Surrogate-model predictions

With ML-r²SCAN+rVV10, we obtain for cubic Fe(110) grown on tetragonal Mo5Ge3(110) an interfacial work of separation of 4.18 J/m^2.
With ML-r²SCAN+rVV10, we obtain for TiSi2(021) [Cmcm] grown on cubic SrTiO3(110) (remark: this method failed a lab check: work of separation) an interfacial work of separation of 1.32 J/m^2.
With ML-r²SCAN+rVV10, we obtain for a Ba(110) coating on SnO2-terminated BaSnO3(001) (remark: this method failed a lab check: a work of adhesion's change between two substrates) an interfacial work of separation of 2.88 J/m^2.
Calculations on P4/mbm YB4(100) on C2/c NdNbO4(010) with ML-r²SCAN+rVV10 (remark: this method failed a lab check: work of separation) yield an interfacial work of separation of 1.55 J/m^2.
With ML-r²SCAN+rVV10, we obtain for hexagonal Tm(0001) grown on anti-ThCr2Si2-type La2BiO2(101) an interfacial work of separation of 2.33 J/m^2.
Calculations on β-Co(111) grown on tetragonal CdSnAs2(110) with ML-r²SCAN+rVV10 (remark: this method failed a lab check: work of separation) yield an interfacial work of separation of 2.07 J/m^2.
Calculations on Pnma Sb2S3(100) on F-43m ThNiSn(110) with ML-r²SCAN+rVV10 yield an interfacial work of separation of 1.86 J/m^2.
Calculations on cubic LaS(100) grown on orthorhombic Cr3C2(100) with ML-r²SCAN+rVV10 yield an interfacial work of separation of 2.25 J/m^2.